Surrogate-model predictions

Task: estimate the estimated HSE06 result for Fe occupying one Hf site with the W-on-Hf substitution as its nearest neighbour in HfZrO4 in Pc (an ordered alloy).
Answer: binding energy at E_F = the host's own trapped hole's level -0.19 eV

Q: What does surrogate HSE06 give for the 1NN complex of substitutional Cl on the O site with C occupying one Sc site in bixbyite Sc2O3?
A: The binding energy (attraction positive) for C_Sc(-1) + Cl_O(+1) → C_Sc–Cl_O(0) is 1.98 eV.

Task: estimate the ML-estimated HSE06 result for a vanadium interstitial defect adjacent to a C interstitial defect in Si (remark: shallow levels aren't counted).
Answer: transition level above valence band (0/-1) 1.06 eV

Task: estimate the ML-estimated HSE06 result for one Li atom in an interstitial position paired with substitutional B on the Si site at nearest-neighbour distance in 4H-SiC in P63mc.
Answer: binding energy (positive if they attract) (B_Si(-1) + Li_i(+1) → B_Si–Li_i(0)) 1.28 eV

Task: estimate the ML-estimated HSE06 result for a complex of Mg in place of one In atom and Sc at an In site in bixbyite In2O3 in Ia-3.
Answer: binding energy (positive if they attract) (Mg_In(-1) + Sc_In(0) → Mg_In–Sc_In(-1)) 0.01 eV

Q: What does ML-HSE06 give for the first-neighbour pair formed by substitutional Ti on the O site and one La atom in place of a host Ti atom in rutile TiO2 (remark: shallow levels aren't counted)?
A: The +1/0 thermodynamic level (from VBM) is 2.87 eV.

Q: What does surrogate HSE06 give for the Mg_C-Cu_i pair in diamond (remark: shallow levels aren't counted)?
A: The thermodynamic charge transition level (0/-1) from the valence band is 2.34 eV.

Task: estimate the ML-predicted r2SCAN result for substitutional As on the O sublattice diffusing with a O vacancy in charge state +1 in ZrO2 in P42/nmc (tetragonal).
Answer: kinetic barrier to long-range diffusion 2.63 eV

Q: What does estimated HSE06 give for Ga occupying one O site directly beside the Sb-on-Sn substitution in rutile SnO2?
A: The binding energy of the pair in charge state +1 is 0.52 eV.

Task: estimate the ML-estimated HSE06 result for interstitial oxygen beside iron on the lanthanum site in hexagonal La2O3.
Answer: binding energy associated with Fe_La(-3) + O_i(-2) → Fe_La–O_i(-5) -0.25 eV

Task: estimate the ML-estimated HSE06 result for substitutional P on the Si sublattice next to a Na interstitial in α-quartz SiO2 (remark: shallow levels aren't counted).
Answer: +2/0 ionization level above the VBM 4.39 eV

Task: estimate the ML-HSE06 result for Nb at a site normally held by Ga with C at a site normally held by O as its nearest neighbour in beta-Ga2O3 in C2/m (remark: shallow levels aren't counted).
Answer: CBM-referenced depth of ε(+1/0) 1.58 eV